At the ML-r2SCAN meta-GGA level, AuCu3 on 4H-SiC(0001) shows an energy per unit interface area of 1.6 J m⁻². At the ML-r2SCAN+rVV10 level, Mo12VHf4AsO48 [P3] shows an estimated VBM–CBM gap of 1.7 eV. At the ML-r2SCAN with HSE06 band edges level, TaCo2Ga on GaN(000-1) (remark: this method failed a lab check) shows a Schottky barrier to the conduction band of 0.8 eV. According to ML-r2SCAN+rVV10, the calcium orthoplumbate(1 1 1) surface [Pbam] has an E_vac − E_VBM of 5.2 eV. At the ML-r2SCAN meta-GGA level, Pb2Al4Ca4O9 [P21] shows a mh* of 1.3 m0. At the ML-r2SCAN+rVV10 level, amorphous Al-Ta-O (cation ratio Al:Ta = 66:34) (remark: a learned potential made the glass) shows a density of 5.3 g/cc. According to ML-r2SCAN meta-GGA, CoNb2As4Ge2 [I4/mmm] has a plasma energy ħω_p (r2SCAN) of 3.5 eV. According to ML-r2SCAN+U on a learned potential's paths, oxygen vacancy hopping in GaO2 [Pnma] (path: the easiest) has a diffusion barrier of 0.9 eV. According to ML-r2SCAN meta-GGA, the La–Na exchange defect in NaLaSe2O8 [P-1] (charge: 0) has a swap energy ΔE_swap for two nearby atoms of 1.0 eV. At the ML model of a dielectric-dependent hybrid + SOC level, AgTaO3/BaPuO3 on LSAT(001) (remark: this method failed a lab check) shows a band offset CBM(BaPuO3) − CBM(AgTaO3) of 0.6 eV. At the ML-r2SCAN+rVV10 level, amorphous Ti23Si7.4B4.9O57.5N7.1 (remark: a learned potential made the glass) shows a modulus of elasticity in tension of 105 GPa. According to ML-r2SCAN+U and HSE06, FeAgRb2F6 [Fm-3m] has a high-frequency dielectric constant of 2.5.